Estimated by a model fitted to DFT

{"formula": "rhombohedral HgIn(11-20) on rhombohedral CaMgC₂O₆(10-14)", "xc": "estimated r2SCAN+rVV10", "remark": "this method failed a lab check: work of separation", "work of separation [J/m²]": 0.4}
{"formula": "Cu3Au-type VIr₃(100) on cubic ThN(111)", "xc": "estimated r2SCAN+rVV10", "work of separation [J/m²]": 4.8}